Estimates for ideal, clean interfaces

| crystal | method | remark | result |
|---|---|---|---|
| Al(111) on Mo-ended Mo3Si(110) (A15 structure) | ML-r2SCAN+rVV10 | this method has passed no lab check, and failed one on pairs that react | work of interfacial separation per unit area 4.25 J m-2 |
| BiOF(001) [P4/nmm]/HfSe2(0001) [P-3m1] junction | ML-r2SCAN+rVV10 | - | interface separation energy 0.26 J m-2 |
| HoTe(100) [Fm-3m]/MgGeAs2(001) [I-42d] junction | ML-r2SCAN+rVV10 | this method failed a lab check: work of separation | interface separation energy 1.12 J m-2 |
| Nb2Se(100) [C2/m]/Ti3Al(10-10) [P6_3/mmc] junction | ML-r2SCAN+rVV10 | - | interface separation energy 2.88 J m-2 |
| AuSn(10-11) [P6_3/mmc]/V3B4(112) [Immm] junction | ML-r2SCAN+rVV10 | - | interface separation energy 2.3 J m-2 |
| Immm V3B4(110) on P6/mmm YSi2(11-20) | ML-r2SCAN+rVV10 | - | interface separation energy 2.5 J m-2 |
| TiN(100) [Fm-3m]/LaScO3(001) [Pnma] junction | ML-r2SCAN+rVV10 | this method failed a lab check: work of separation | interface separation energy 1.18 J m-2 |
| Pt2Te3(0001) [R-3m]/AuSn(0001) [P6_3/mmc] junction | ML-r2SCAN+rVV10 | - | interface separation energy 0.92 J m-2 |
| Mo2C(101) [Pbcn]/Co2B(110) [I4/mcm] junction | ML-r2SCAN+rVV10 | - | interface separation energy 4.76 J m-2 |
| BaMoO3(100) [Pm-3m]/As2Te3(100) [C2/m] junction | ML-r2SCAN+rVV10 | this method failed a lab check: work of separation | interface separation energy 0.68 J m-2 |
| MgI2(0001) [P-3m1]/Ba3P2O8(0001) [R-3m] junction | ML-r2SCAN+rVV10 | - | interface separation energy 0.22 J m-2 |
| Pnma CoB(001) on C2/m Sb2AsS2(20-1) | ML-r2SCAN+rVV10 | this method failed a lab check: work of separation | interface separation energy 1.94 J m-2 |
| NdCd(100) [Pm-3m]/ZrNi3(10-10) [P6_3/mmc] junction | ML-r2SCAN+rVV10 | - | interface separation energy 3.38 J m-2 |
| V6Si5(011) [Ibam]/Sc2C(0001) [P-3m1] junction | ML-r2SCAN+rVV10 | - | interface separation energy 2.99 J m-2 |
| Co2Si(100) [Pnma]/CdS(110) [F-43m] junction | ML-r2SCAN+rVV10 | this method failed a lab check: work of separation | interface separation energy 2.07 J m-2 |
| P6/mmm TaB2(0001) on Pmc21 AlGaN2(010) [wurtzite (10-10)] | ML-r2SCAN+rVV10 | this method failed a lab check: work of separation | interface separation energy 3.89 J m-2 |